Machine-learning estimates for real and hypothetical materials:

[ML-DFT (r2SCAN)] amorphous W35Ni29P23B13 (remark: a learned potential made the glass; the modulus is about 15% above a fully relaxed glass's): Young's modulus = 185 GPa
[ML-r2SCAN+rVV10] amorphous 47.3SiO2-42.9SrO-9.9Li2O (mol%) (remark: a learned potential made the glass): Young's modulus = 64 GPa
[ML-r2SCAN+rVV10] a-Al0.7Ba0.22Si0.08O0.249N0.788 (remark: a learned potential made the glass): Young's modulus = 129 GPa
[ML-r2SCAN+rVV10] a-Ge23Sb3Se49S25 (remark: a learned potential made the glass): Young's modulus = 13.2 GPa